Learned estimates of DFT results:

Task: estimate the ML-r2SCAN+rVV10 with HSE06 band edges result for tetragonal K2HgO2 (110) on a TiO2 (100) [P42/mnm] substrate.
Answer: valence band offset Ev(film) − Ev(substrate) 1.62 eV

Task: estimate the ML-DFT-r2SCAN result for VMoAl in Cm, no. 8.
Answer: rigidity modulus 92 GPa

Task: estimate the ML-DFT-r2SCAN result for Sr4ScSnAs6Pd8 in Cm, no. 8.
Answer: ΔEf -0.92 eV atom⁻¹

Q: What does ML-r2SCAN+rVV10 give for the cubic BeS (111)B/tetragonal AlInP2 (001) [zincblende (100)] interface (remark: this method failed a lab check)?
A: The W_sep is 1.40 J/m^2.

Task: estimate the ML-r2SCAN+rVV10 with HSE06 band edges result for trigonal HfS2 (0001) on an orthorhombic Bi2SiO5 (110) substrate.
Answer: valence band offset Ev(film) − Ev(substrate) -0.69 eV

Q: What does ML-r2SCAN+U give for Na32Mn7NbO32 in P1, no. 1 (300 K)?
A: The kL (no isotope scattering) is 1.74 W/(m K).

Q: What does ML-DFT-r2SCAN give for LaCuTa2O7Cl in Pbam, no. 55?
A: The valence-band hole effective mass is 4.6 m₀.

Task: estimate the ML-DFT-r2SCAN result for the (101) face of VCoSi in P21/m, no. 11.
Answer: E_surf 2.66 J/m^2

Task: estimate the ML model of the study of adsorption in HSE06+D4 (starting from r2SCAN's structures) result for the (221) surface of ScHf2P2 in P4/mbm.
Answer: OH adsorption energy (HSE06+D4) -2.90 eV

Q: What does ML-r2SCAN+rVV10 give for the (310) face of Zr4NbN4 in I4/m, no. 87?
A: The electron work function is 2.77 eV.

Q: What does ML-DFT-r2SCAN give for MgGa5Te5MoAu12 in Cmmm, no. 65?
A: The predicted band gap is 0.00 eV.

Q: What does ML-DFT-r2SCAN give for PtTiP2 in P63/mmc, no. 194?
A: The ΔEf is -0.79 eV atom⁻¹.

Task: estimate the ML-DFT-r2SCAN result for the VIr/Ge (110) interface.
Answer: interface energy per unit area 0.94 J/m^2

Task: estimate the ML-DFT-r2SCAN result for La7Sn3 in C2/m, no. 12.
Answer: rigidity modulus 20.6 GPa

Q: What does ML-DFT-r2SCAN give for the (100) face of Gd3Nd11 in Immm, no. 71?
A: The E_surf is 0.89 J/m^2.

Task: estimate the ML-DFT-r2SCAN result for one carbon and one bismuth atom with their lattice sites swapped in RhCBi in P213, no. 198 (charge: 0).
Answer: total energy change on exchanging the positions of two nearby atoms 5.55 eV

Task: estimate the ML-DFT-r2SCAN result for the (211) face of FeRh4In3 in P4/mmm, no. 123.
Answer: E_surf 1.64 J/m^2

Task: estimate the ML model of a dielectric-dependent hybrid with spin–orbit coupling result for the β-Al0.25In0.25Ga1.5O3/β-Ga1.25Al0.75O3 interface grown on β-Al0.5Ga1.5O3(−201) (remark: this method failed a lab check).
Answer: valence band offset Ev(first layer) − Ev(second layer) 0.28 eV

Q: What does ML-DFT-r2SCAN give for a dilute solid solution of silver in W (tungsten)?
A: The solution enthalpy referenced to the pure solute element is 2.68 eV.

Task: estimate the ML-DFT-r2SCAN result for Gd3Zn11 in Immm.
Answer: room-temperature resistivity 45.7 μΩ·cm

Q: What does ML-r2SCAN with hybrid band edges give for the GaN–a-Ca2Lu2O5 interface (remark: a learned potential made the glass; this method failed a lab check)?
A: The conduction band offset (CBO, barrier for electrons) is 1.25 eV.

Q: What does ML-DFT-r2SCAN give for the Cl impurity in HCP Co at T = 650 K?
A: The free energy change per solute atom on segregation from the bulk to grain boundaries is -1.11 eV.

Q: What does an ML model of a dielectric-dependent hybrid with spin–orbit coupling give for the Ba0.5Ca0.5Hf0.25Sn0.75O3/LaSc0.5Al0.5O3 interface grown on AgNbO3(001) (remark: this method failed a lab check)?
A: The conduction band offset Ec(second layer) − Ec(first layer) is 1.74 eV.

Q: What does ML-HSE06 on a learned potential's paths give for Sr vacancy diffusion in SrMg2O3 in Cmmm, no. 65 (ion charge: 2, path: the easiest)?
A: The barrier height for migration is 1.83 eV.